Estimates only: a machine-learned model predicted what each named method would give, and no value below is a calculation or measurement. Some random noise has been added.

Surrogate hybrid DFT (HSE06) | the strontium-arsenic pair (Sr_Ge–As_O) in α-quartz germanium dioxide | binding energy for neutral defects (> 0 is attractive) | 5.1 eV
In the case of interstitial Mo at the NbH2/Si(110) interface (remark: an idealized interface), the minimum segregation energy (interface minus semiconductor interior, at the most favourable site) from surrogate DFT (r2SCAN) is about -2.2 eV.
The pairing energy (neutral defects, energy released on pairing) that surrogate hybrid DFT (HSE06) assigns to the iron-nitrogen pair (Fe_i–N_i) in Si is about 1.52 eV.
With the surrogate DFT (r2SCAN) functional, the segregation energy for an interface between Ca5Ge3 (relaxed from COD 1525750) and Si(110) containing an extra Al atom between lattice sites (remark: an idealized interface) works out to -1.8 eV.
System: Zr5Pb3 on Si(001) with the Au interstitial at the interface (remark: an idealized interface); functional: surrogate DFT (r2SCAN); interface segregation energy (referenced to the dopant inside the semiconductor, negative if the best interface site attracts it): -2.9 eV.
The surrogate hybrid DFT (HSE06) value of the binding energy (neutral pair from neutral constituents, positive = bound) for a Fe<sub>Ge</sub>-F<sub>Ge</sub> pair in Ge is about 1.7 eV.
Question: For a substitutional Te atom located at the Ge(001)/V (bcc) boundary (remark: an idealized interface), what is the segregation energy (final minus initial energy as the dopant leaves the semiconductor interior for the best interface site) in surrogate DFT (r2SCAN)? Answer: -2.11 eV.
In surrogate DFT (r2SCAN), the energy of segregation (dopant at the optimal interface site minus dopant in the semiconductor) associated with N on a host lattice site located at the Si(111)/TiAl3 boundary (remark: an idealized interface) is about -2.1 eV.
Going by surrogate r2SCAN+rVV10, the relaxed work of separation (cost per unit area of detaching the film, with the impurity on the more favourable face) for CuAu(101)/Si-terminated La2SiO5(010) (X1 oxyorthosilicate structure) with 8.1 atoms of Cr per square nanometre between film and substrate (remark: this method failed a lab check: a work of adhesion's change between two substrates) should be 1.8 J/m^2.
For a system consisting of interstitial Ta at the interface that Si(001) forms with a-Y0.6B0.4O1.5 (remark: an idealized interface; a learned potential made the glass), the surrogate DFT (r2SCAN) interface segregation energy (referenced to the dopant inside the semiconductor, negative if the best interface site attracts it) is -0.4 eV.
The binding energy (positive if they attract) (between neutral defects) for Sr on Zn's site next to interstitial N in InGaZnO4 (P2/m, an ordered alloy), according to surrogate hybrid DFT (HSE06), is about 0.26 eV.
Question: For a substitutional Ni impurity next to a substitutional Cl impurity in diamond-cubic Ge, what is the association energy (positive means attraction) for neutral pair from neutral constituents in surrogate hybrid DFT (HSE06)? Answer: about 1.7 eV.
